Surrogate-model predictions

monoclinic HfO₂ (space group P2₁/c), Si_Hf–Cd_Hf by estimated hybrid DFT (HSE06) (remark: shallow levels aren't counted) => trap level Et − Ev (-3/-2) 5.14 eV
α-Al2O3 (space group R-3c), Ca on Al's site next to F on O's site by ML-estimated hybrid DFT (HSE06) (remark: shallow levels aren't counted) => trap level Et − Ev (-2/0) 7.73 eV
4H-SiC, Sc_Si–Cl_Si by ML-hybrid DFT (HSE06) (remark: shallow levels aren't counted) => trap level Et − Ev (-1/0) 2.44 eV
alpha-quartz SiO2 (space group P3221), interstitial Cu next to interstitial Si by ML-hybrid DFT (HSE06) (remark: shallow levels aren't counted) => trap level Et − Ev (-2/-1) 7.6 eV
alpha-Ge, P_Ge–O_Ge by surrogate hybrid DFT (HSE06) (remark: shallow levels aren't counted) => trap level Et − Ev (-1/0) 0.52 eV
zinc-blende CdTe (space group F-43m), W on Cd's site next to a vacancy of Te by ML-predicted hybrid DFT (HSE06) (remark: shallow levels aren't counted) => trap level Et − Ev (+2/+3) 0.29 eV
monoclinic ordered Hf₀.₅Zr₀.₅O₂ (space group Pc), La_Hf–Cd_Zr, ordered alloy structure by ML-predicted hybrid DFT (HSE06) (remark: shallow levels aren't counted) => trap level Et − Ev (0/+1) 0.67 eV
wurtzite GaN (space group P6₃mc), Ti_Ga–C_N by ML-estimated hybrid DFT (HSE06) (remark: shallow levels aren't counted) => trap level Et − Ev (0/+1) 0.11 eV
cubic diamond (C), Cᵢ–F_C by surrogate hybrid DFT (HSE06) (remark: shallow levels aren't counted) => trap level Et − Ev (0/+1) 2.34 eV
InGaZnO4 (space group P2/m), P on O's site next to S on O's site, an ordered alloy by ML-predicted hybrid DFT (HSE06) (remark: shallow levels aren't counted) => trap level Et − Ev (-1/0) 2.32 eV
monoclinic ZrO2 (space group P21/c), F on O's site next to Te on O's site by estimated hybrid DFT (HSE06) (remark: shallow levels aren't counted) => trap level Et − Ev (+5/+7) 0.55 eV
zircon-type HfSiO₄, defect pair of interstitial vanadium and Mg on the Hf site by ML-predicted hybrid DFT (HSE06) (remark: shallow levels aren't counted) => trap level Et − Ev (-3/-2) 6.87 eV
diamond cubic Si (space group Fd-3m), Zn_Si–Mg_Si by ML-estimated hybrid DFT (HSE06) (remark: shallow levels aren't counted) => trap level Et − Ev (0/+1) 0 eV
antiferrodistortive SrTiO₃, defect pair of interstitial vanadium and Zn on the Ti site by ML-hybrid DFT (HSE06) (remark: shallow levels aren't counted) => trap level Et − Ev (+1/+3) 0.64 eV
2H-MoS₂ (space group P6₃/mmc), Niᵢ–Mg_Mo by surrogate hybrid DFT (HSE06) (remark: shallow levels aren't counted) => trap level Et − Ev (-2/-1) 0.78 eV
wurtzite ZnO (space group P63mc), C on Zn's site next to N on O's site by ML-hybrid DFT (HSE06) (remark: shallow levels aren't counted) => trap level Et − Ev (+1/+4) 0.25 eV